| Formula | Space group | Method | Plasma frequency [eV] |
|---|---|---|---|
| Ni₈Pt₆Zn | #2 | ML-DFT (r2SCAN) | 4.48 |
| CrSb₅Al₂ | #2 | ML-DFT (r2SCAN) | 2.01 |
| YAuZn3 | P21/m | ML-DFT (r2SCAN) | 4.41 |
| Hf₂TaNbC₄ | #42 | ML-DFT (r2SCAN) | 5.23 |
| TiFe₂Au₅ | #139 | ML-DFT (r2SCAN) | 3.54 |
| NbInCuAg₂Se₂S₄ | #82 | ML-DFT (r2SCAN) | 1.33 |
| ThPt₂Sn | #194 | ML-DFT (r2SCAN) | 4.50 |
| In₄MoRu₃ | #47 | ML-DFT (r2SCAN) | 3.84 |
| YZrSb3 | P63/mmc | ML-DFT (r2SCAN) | 3.45 |
| La₂Pt₄GeSb₃ | #115 | ML-DFT (r2SCAN) | 3.96 |
| Hf₃ZrSc₃Fe | #82 | ML-DFT (r2SCAN) | 1.96 |
| CaIrPd | #62 | ML-DFT (r2SCAN) | 3.31 |
| Cs₂MnRhH₆ | #164 | ML-DFT (r2SCAN) | 1.05 |
| Mg₃Bi₂Ag₄ | #12 | ML-DFT (r2SCAN) | 4.62 |
| Cd₃NiRh₂ | #123 | ML-DFT (r2SCAN) | 5.01 |
| La₂ZrPd₃ | #65 | ML-DFT (r2SCAN) | 4.11 |